Calculated results with some random noise added

Within approximate HSE06, C on O's site in corundum (Al2O3) is found to have a E(0/-1) − E_VBM of 3.52 eV.